Calculated results with some random noise added

Q: What does approximate HSE06 give for the Zn_Sn-Zn_Sn pair in rutile SnO2 (remark: the host may rearrange around Zn_Sn–Zn_Sn(+2); the host may rearrange around Zn_Sn–Zn_Sn(0))?
A: The E_C − ε(+2/0) is 3.36 eV.